glassy Si$_{0.59}$B$_{0.28}$K$_{0.13}$O$_x$ by ML-r²SCAN+rVV10 (remark: a learned potential made the glass) => density (d) 2.13 g/cc